{"formula": "Ca-Pt-Zn compound Ca2Pt3Zn", "sg": "R-3m", "case": "(01-12) surface plane", "xc": "ML-r2SCAN", "E_vac − E_F [eV]": 3.43}
{"formula": "AuInSiS4", "sg": "I-4", "case": "F_{S}", "xc": "ML-HSE06", "remark": "further charges may be stable", "trap level E_t − E_v (+/0) [eV]": 1.79}
{"formula": "La-Ir-Au compound La2IrAu", "sg": "P6/m", "case": "(0001) surface plane", "xc": "ML-RPBE", "DFT (RPBE) adsorption energy for N* [eV]": -0.72}
{"formula": "titanium tantalum antimonide (Ti6TaSb)", "sg": "Amm2", "xc": "ML-r2SCAN", "estimated energy band gap [eV]": 0.00}
{"formula": "KBaLuUO6", "sg": "F-43m", "xc": "ML-HSE06", "estimated energy band gap [eV]": 3.86}
{"formula": "SrLaIn3Ga3Pd2", "sg": "P4/mmm", "xc": "ML-PBEsol", "modulus of rigidity (G) [GPa]": 35.2}
{"formula": "C10H24ClGaAu2O2", "sg": "P-1", "xc": "ML-r2SCAN+rVV10", "m_h* [m₀]": 6.3}
{"formula": "C14H32B2MnO18", "sg": "P-1", "xc": "ML-r2SCAN+rVV10", "K_0 [GPa]": 23.0}
{"formula": "double-layer GaSiS", "xc": "ML-r2SCAN+rVV10", "remark": "this method failed a lab check", "work of adhesion [J m-2]": 0.248}
{"formula": "amorphous Hf0.57Zr0.21La0.16Ta0.06O1.95", "xc": "ML-r2SCAN+rVV10", "remark": "a learned potential made the glass", "formation energy per atom [eV atom⁻¹]": -3.70}
{"formula": "ordered MgSe0.5S0.5", "sg": "P3m1", "case": "N_{S}", "xc": "ML-r2SCAN with HSE06 band edges", "remark": "further charges may be stable", "trap level E_t − E_v (+/0) [eV]": 0.48}
{"formula": "magnesium indium selenide (MgIn2Se4)", "sg": "I-4", "xc": "ML-HSE06+D3", "estimated energy band gap [eV]": 2.33}
{"formula": "InSb0.1875As0.8125/Ga0.3125Al0.6875As heterojunction, (001) orientation, at the in-plane lattice constant of GaSb", "xc": "ML-HSE06 with spin–orbit coupling", "remark": "this method failed a lab check", "conduction band offset (Al0.6875Ga0.3125As relative to InAs0.8125Sb0.1875) [eV]": 0.75}
{"formula": "K2Cu3S2F", "sg": "R-3m", "case": "(10-17) surface, from the bulk band edges", "xc": "ML-r2SCAN+rVV10", "ionisation energy [eV]": 3.79}
{"formula": "ZrSiS contact to 1L Bi2Te3", "xc": "ML-r2SCAN+rVV10 with HSE06 band edges", "remark": "this method failed a lab check", "electron injection barrier [eV]": -0.26}
{"formula": "Ho-Ru-Ba compound HoRuBa", "sg": "Pnma", "case": "(001) surface plane", "xc": "ML-r2SCAN", "E_surf [J m-2]": 0.41}
{"formula": "yttrium copper oxide (YCu6O8)", "sg": "Fm-3m", "xc": "ML-r2SCAN", "formation energy from the elements [eV atom⁻¹]": -1.23}
{"formula": "Y3Mg5Sc4Pt7", "sg": "P-3", "xc": "ML-r2SCAN", "K_0 [GPa]": 94}
{"formula": "ScTeSe", "sg": "P-1", "case": "(010) surface, from the bulk band edges", "xc": "ML-HSE06", "ionisation energy [eV]": 5.29}
{"formula": "crystalline TiZrN2/SiO2 gate stack", "xc": "ML-r2SCAN", "remark": "a learned potential made the glass", "unrelaxed work of separation [J m-2]": 1.14}
{"formula": "Hf0.6Nd0.4O1.8/Si", "xc": "ML-r2SCAN with hybrid band edges", "remark": "a learned potential made the glass; this method failed a lab check; 4f levels left out", "conduction band offset (Hf0.6Nd0.4O1.8 relative to Si) [eV]": 1.69}
{"formula": "valentinite (Sb2O3)", "case": "Au_{O}, in the growth that favours it most", "xc": "ML-r2SCAN with HSE06 band edges", "remark": "further charges may be stable", "energy of defect formation with the Fermi level at the gap centre [eV]": 1.65}
{"formula": "Ni(Ge) alloy at 550 K", "xc": "ML-r2SCAN", "Gibbs free energy of grain boundary segregation [eV]": -0.38}
{"formula": "CuAu(101) on orthorhombic perovskite-type NaTaO3(001)", "xc": "ML-r2SCAN+rVV10", "remark": "this method failed a lab check", "interfacial work of separation [J m-2]": 0.73}